At the ML-r2SCAN level, intermetallic SrLa5Zn6 (I4/mcm) shows a phonon-limited resistivity at 300 K of 98 μΩ cm.

According to ML-r2SCAN, intermetallic W3Co (P4/mmm) has a phonon-limited resistivity at 300 K of 17 μΩ cm.

According to ML-r2SCAN, Si2CuNi (P4/mmm) has a phonon-limited resistivity at 300 K of 10 μΩ cm.

At the ML-PBEsol+SOC level, Si2N (P-3m1) shows a phonon-limited resistivity at 300 K of 21 μΩ cm.

According to ML-r2SCAN, Fe4Ga6YSr3Si7 (Pm) has a phonon-limited resistivity at 300 K of 102 μΩ cm.

According to ML-PBEsol, intermetallic GdNiGa4 (Cmcm) has a phonon-limited resistivity at 300 K of 26 μΩ cm.

At the ML-r2SCAN level, intermetallic Tm5Tl3Fe14Mo7 (I4/mmm) shows a phonon-limited resistivity at 300 K of 108 μΩ cm.

According to ML-r2SCAN, Au24Sn5Cd15Zr9Ho3 (Immm) has a phonon-limited resistivity at 300 K of 49 μΩ cm.

At the ML-r2SCAN level, intermetallic HfZr4Sc2Al2 (I4/mmm) shows a phonon-limited resistivity at 300 K of 86 μΩ cm.

At the ML-PBEsol level, Au3Pt3Sn2Co12Mn3 (Cmm2) shows a phonon-limited resistivity at 300 K of 17 μΩ cm.

At the ML-r2SCAN level, intermetallic LiZnPt (Cmcm) shows a phonon-limited resistivity at 300 K of 10 μΩ cm.

At the ML-r2SCAN level, intermetallic SrMg2 (P6/mmm) shows a phonon-limited resistivity at 300 K of 15 μΩ cm.

At the ML-r2SCAN level, HfTi2O (Cmmm) shows a phonon-limited resistivity at 300 K of 23 μΩ cm.

According to ML-r2SCAN, yttrium scandium selenide (Y4ScSe5) (I4/m) has a phonon-limited resistivity at 300 K of 45 μΩ cm.

At the ML-r2SCAN level, ordered ZrSb0.5As0.5 (R3m) shows a phonon-limited resistivity at 300 K of 42 μΩ cm.

According to ML-PBEsol, yttrium lanthanum silicide (YLaSi) (Pnma) has a phonon-limited resistivity at 300 K of 180 μΩ cm.

According to ML-PBEsol+SOC, CSe3 (P21/m) has a phonon-limited resistivity at 300 K of 56 μΩ cm.

According to ML-PBEsol, molybdenum rhenium oxide (MoRe2O6) (C2/c) has a phonon-limited resistivity at 300 K of 35 μΩ cm.

According to ML-r2SCAN, intermetallic SmTl3Bi (P4/nmm) has a phonon-limited resistivity at 300 K of 42 μΩ cm.

At the ML-r2SCAN level, intermetallic Ba4Mg3 (I4/mmm) shows a phonon-limited resistivity at 300 K of 65 μΩ cm.

According to ML-PBEsol, Y3Cd4Co2Te2O13 (P-42m) has a phonon-limited resistivity at 300 K of 40 μΩ cm.

At the ML-r2SCAN level, intermetallic LaAg2 (Fd-3m) shows a phonon-limited resistivity at 300 K of 43 μΩ cm.

According to ML-r2SCAN, indium sulfide (In11S16) (P-4m2) has a phonon-limited resistivity at 300 K of 101 μΩ cm.

According to ML-r2SCAN, intermetallic Mg2Zr3Cu (P4mm) has a phonon-limited resistivity at 300 K of 38 μΩ cm.